| Crystal | Symmetry | Method | Hole DOS mass mdh [m_0] |
|---|---|---|---|
| Ba3Ir(CN)3 | Ama2 | ML-r²SCAN | 3.28 |
| RbAgCe2S4 | Cmcm | ML-r²SCAN+rVV10 | 23.9 |
| Si2(PO4)3 | P-1 | ML-r²SCAN+U | 7.5 |
| Cs4RuBr6 | R-3c | ML-r²SCAN | 21.9 |
| MgZn4In2Te3O5 | P-1 | ML-r²SCAN | 1.75 |
| ErSeF | P63/mmc | ML-r²SCAN | 1.28 |
| Sr2CdSbP | P21/m | ML-r²SCAN+rVV10 | 0.371 |
| CH4KClAs2S | Pbca | ML-r²SCAN+rVV10 | 4.7 |